* BaAu2SnS4 in C2221, F on S's site: ML-DD-RSH-CAM (remark: further charges may be stable) transition level ε(-/0) measured from the VBM 1.0 eV
* tetragonal BaSr2GaO4F in I4/mcm, substitutional vanadium impurity at the gallium site: ML-r2SCAN with HSE06 band edges (remark: further charges may be stable) transition level ε(-/0) measured from the VBM 5.1 eV